Compound, Theory, Remark, Result
ScN(100) [Fm-3m] deposited on CuAlTe2(001) [I-42d], ML-r2SCAN+rVV10 with HSE06 band edges, -, ΔEv (ScN relative to CuAlTe2) 0.74 eV
NaCl(110) [Fm-3m] deposited on SrBiO3(010) [P2_1/c], ML-r2SCAN+rVV10 with HSE06 band edges, -, ΔEv (NaCl relative to SrBiO3) -2.77 eV
P-3m1 MgBe2N2(0001) on P-3m1 La2O2S(0001), ML-r2SCAN+rVV10 with HSE06 band edges, -, ΔEv (MgBe2N2 relative to La2O2S) 1.19 eV
Nb2O5(100) [C2/c] deposited on RuAl2(101) [Fddd], ML-r2SCAN+rVV10 with HSE06 band edges, -, ΔEv (Nb2O5 relative to RuAl2) -4.01 eV
LaCuOSe(100) [P4/nmm] deposited on AlAs(110) [F-43m], ML-r2SCAN+rVV10 with HSE06 band edges, -, ΔEv (LaCuOSe relative to AlAs) 0.09 eV
RbI(100) [Fm-3m] deposited on AgGaS2(101) [I-42d], ML-r2SCAN+rVV10 with HSE06 band edges, -, ΔEv (RbI relative to AgGaS2) -0.80 eV
I-42d CuAlTe2(001) on P3121 BiPO4(10-10), ML-r2SCAN+rVV10 with HSE06 band edges, -, ΔEv (CuAlTe2 relative to BiPO4) 3.01 eV
SrTiO3(100) [Pm-3m] deposited on GeTe(11-20) [R3m], ML-r2SCAN+rVV10 with HSE06 band edges, -, ΔEv (SrTiO3 relative to GeTe) -2.67 eV
GeSb2Te4(0001) [R-3m] deposited on Al2O3(100) [C2/m], ML-r2SCAN+rVV10 with HSE06 band edges, -, ΔEv (GeSb2Te4 relative to Al2O3) 3.22 eV
PbSe(100) [Fm-3m] deposited on LaP(100) [Fm-3m], ML-r2SCAN+rVV10 with HSE06 band edges, -, ΔEv (PbSe relative to LaP) -0.10 eV
"P4/nmm LaCuOS(001) on F-43m Li2AgSb(100), fit 3", ML-r2SCAN+rVV10 with HSE06 band edges, -, ΔEv (LaCuOS relative to Li2AgSb) -1.87 eV
BeAl2O4(100) [Pnma] deposited on RuP2(101) [Pnnm], ML-r2SCAN+rVV10 with HSE06 band edges, -, ΔEv (BeAl2O4 relative to RuP2) -2.57 eV
In4Sn3O12(001) [P-1] deposited on RbLaO2(0001) [R-3m], ML-r2SCAN+rVV10 with HSE06 band edges, -, ΔEv (In4Sn3O12 relative to RbLaO2) -2.36 eV
R3m MoS2(0001) on F-43m ZrCoBi(110), ML-r2SCAN+rVV10 with HSE06 band edges, -, ΔEv (MoS2 relative to ZrCoBi) -0.24 eV
F-43m TmNiSb(110) on Fm-3m NaI(110), ML-r2SCAN+rVV10 with HSE06 band edges, 4f levels left out, ΔEv (TmNiSb relative to NaI) 3.49 eV
GeTe(100) [Fm-3m] deposited on Gd3GaO6(110) [Cmc2_1], ML-r2SCAN+rVV10 with HSE06 band edges, 4f levels left out, ΔEv (GeTe relative to Gd3GaO6) 3.36 eV
"MgCl2(0001) [P-3m1] deposited on SiO2(10-10) [P3_221], coincidence cell 4", ML-r2SCAN+rVV10 with HSE06 band edges, -, ΔEv (MgCl2 relative to SiO2) 0.97 eV
CaCd2As2(0001) [P-3m1] deposited on Nb2O5(100) [C2/c], ML-r2SCAN+rVV10 with HSE06 band edges, -, ΔEv (CaCd2As2 relative to Nb2O5) 4.04 eV
InGaO3(10-12) [P6_3/mmc] deposited on CdAs2(100) [I4_122], ML-r2SCAN+rVV10 with HSE06 band edges, -, ΔEv (InGaO3 relative to CdAs2) -3.11 eV
ScVO4(101) [I4_1/amd] deposited on BaSnO3(110) [Pm-3m], ML-r2SCAN+rVV10 with HSE06 band edges, -, ΔEv (ScVO4 relative to BaSnO3) -0.47 eV
Fm-3m SrS(100) on P63/mmc WSe2(0001), ML-r2SCAN+rVV10 with HSE06 band edges, -, ΔEv (SrS relative to WSe2) -0.22 eV
"Sr3P4(110) [Fdd2] deposited on BaSnO3(100) [Pm-3m], coincidence cell 3", ML-r2SCAN+rVV10 with HSE06 band edges, -, ΔEv (Sr3P4 relative to BaSnO3) 2.73 eV
P42/ncm AuBr(001) on Fm-3m PbF2(110), ML-r2SCAN+rVV10 with HSE06 band edges, -, ΔEv (AuBr relative to PbF2) 1.42 eV
P-3m1 SnS2(0001) on Immm Na2PtO2(001), ML-r2SCAN+rVV10 with HSE06 band edges, -, ΔEv (SnS2 relative to Na2PtO2) -1.25 eV